Surrogate-model predictions

hexagonal YCuO2(11-22)/cubic Li2S(110) interface
functional: ML-predicted r²SCAN+rVV10
work of separation (WoS): 1.07 J/m^2

hexagonal Ti3Se4(10-10)/hexagonal Pd2Si(11-21) interface
functional: ML-predicted r²SCAN+rVV10
work of separation (WoS): 1.61 J/m^2

cubic Al(100)/orthorhombic Sr2Nb2O7(010) interface
functional: ML-predicted r²SCAN+rVV10
remark: this method failed a lab check: work of separation
work of separation (WoS): 0.76 J/m^2

hexagonal Ti3Al(10-10)/hexagonal BN(0001) interface
functional: ML-predicted r²SCAN+rVV10
remark: this method failed a lab check: work of separation
work of separation (WoS): 0.67 J/m^2

W(110) (Im-3m)/monoclinic GdTaO4(001) interface
functional: ML-predicted r²SCAN+rVV10
remark: this method failed a lab check: work of separation
work of separation (WoS): 1.86 J/m^2

Fm-3m ScB12(100) on Cmcm Gd3NbO7(010)
functional: ML-predicted r²SCAN+rVV10
remark: this method failed a lab check: work of separation
work of separation (WoS): 1.4 J/m^2

orthorhombic TiGe2(010)/cubic InP(111)A interface
functional: ML-predicted r²SCAN+rVV10
remark: this method failed a lab check: work of separation
work of separation (WoS): 1.57 J/m^2

cubic YZn(100)/cubic Ta(110) interface
functional: ML-predicted r²SCAN+rVV10
work of separation (WoS): 3.41 J/m^2

hexagonal Be(0001)/cubic TbHg(111) interface
functional: ML-predicted r²SCAN+rVV10
work of separation (WoS): 2.42 J/m^2

Sc(0001)/YTaO4(010)
functional: ML-predicted r²SCAN+rVV10
remark: this method failed a lab check: a work of adhesion's change between two substrates
interfacial cleavage energy: 1.7 J/m^2

tetragonal Nb5Se4(100)/hexagonal Pd2Si(10-10) interface
functional: ML-predicted r²SCAN+rVV10
work of separation (WoS): 1.1 J/m^2

cubic NdHg(100)/tetragonal Cu2CdSnS4(001) interface
functional: ML-predicted r²SCAN+rVV10
remark: this method failed a lab check: work of separation
work of separation (WoS): 3.15 J/m^2

orthorhombic YGe3(001)/tetragonal SrAu2O4(100) interface
functional: ML-predicted r²SCAN+rVV10
remark: this method failed a lab check: work of separation
work of separation (WoS): 3.33 J/m^2

I4/mmm TiAl3(001) on I4mm BaSrTi2O6(110) [perovskite (100)]
functional: ML-predicted r²SCAN+rVV10
remark: this method failed a lab check: work of separation
work of separation (WoS): 2.64 J/m^2

Pm-3n V3Ge(111) on Pm-3m CuAu3(111)
functional: ML-predicted r²SCAN+rVV10
work of separation (WoS): 3.37 J/m^2

cubic CoSi2(111)/tetragonal TiH2(112) interface
functional: ML-predicted r²SCAN+rVV10
work of separation (WoS): 2.32 J/m^2

Ce(111)/LiF(001)
functional: ML-predicted r²SCAN+rVV10
remark: this method failed a lab check: a work of adhesion's change between two substrates
interfacial cleavage energy: 0.49 J/m^2

Pb(111)/Nb2C(0001)
functional: ML-predicted r²SCAN+rVV10
remark: this method has passed no lab check, and failed one on pairs that react
interfacial cleavage energy: 2.65 J/m^2

rhombohedral MnTiO3(01-12)/cubic K2S(110) interface
functional: ML-predicted r²SCAN+rVV10
work of separation (WoS): 0.7 J/m^2

orthorhombic YFeO3(100)/tetragonal CsAuCl3(112) interface
functional: ML-predicted r²SCAN+rVV10
work of separation (WoS): 0.67 J/m^2

Fm-3m Ag(110) on Im-3m Cr(100)
functional: ML-predicted r²SCAN+rVV10
work of separation (WoS): 2.41 J/m^2

cubic V(110)/rhombohedral MgTiO3(0001) interface
functional: ML-predicted r²SCAN+rVV10
remark: this method failed a lab check: work of separation
work of separation (WoS): 2.34 J/m^2

orthorhombic NiSi(011)/monoclinic LaNbO4(110) interface
functional: ML-predicted r²SCAN+rVV10
remark: this method failed a lab check: work of separation
work of separation (WoS): 1.15 J/m^2

Pm-3m TbMg(100) on I4/mcm Ta2Si(211)
functional: ML-predicted r²SCAN+rVV10
work of separation (WoS): 3.06 J/m^2

cubic YPt2(100)/hexagonal Ta4AlC3(0001) interface
functional: ML-predicted r²SCAN+rVV10
work of separation (WoS): 4.12 J/m^2

hexagonal Zr5Si3(0001)/trigonal La2O3(0001) interface
functional: ML-predicted r²SCAN+rVV10
remark: this method failed a lab check: work of separation
work of separation (WoS): 1.81 J/m^2

Fe(110)/Hf-terminated SrHfO3(101)
functional: ML-predicted r²SCAN+rVV10
remark: this method failed a lab check: a work of adhesion's change between two substrates
interfacial cleavage energy: 1.63 J/m^2

orthorhombic Cu3Sn(100)/orthorhombic ZrGe(010) interface
functional: ML-predicted r²SCAN+rVV10
work of separation (WoS): 2.25 J/m^2

tetragonal Zr2Ni(110)/trigonal HfS2(0001) interface
functional: ML-predicted r²SCAN+rVV10
remark: this method failed a lab check: work of separation
work of separation (WoS): 2.08 J/m^2

orthorhombic V3B4(112)/orthorhombic Ru2Si(100) interface
functional: ML-predicted r²SCAN+rVV10
work of separation (WoS): 5.41 J/m^2

tetragonal Hf2Si(001)/tetragonal MoSi2(001) interface
functional: ML-predicted r²SCAN+rVV10
work of separation (WoS): 4.39 J/m^2

P21/c Pb2O3(10-1) on Fm-3m NaCl(100)
functional: ML-predicted r²SCAN+rVV10
work of separation (WoS): 0.38 J/m^2